# ML estimates for known or invented materials (not simulated directly)

| Formula | Symmetry | System | Method | WF [eV] |
|---|---|---|---|---|
| TiAlCoSrN2 | P2_1/m | (10-3) face | ML-PBEsol | 3.13 |
| Hf2SeI2 | P-62c | (0001) face | ML-r²SCAN+rVV10 | 3.13 |